Machine-learning estimates, not calculations

B2 ThTe(100)/hexagonal Sr(0001) by surrogate r2SCAN+rVV10 → work of separation 1.52 J/m²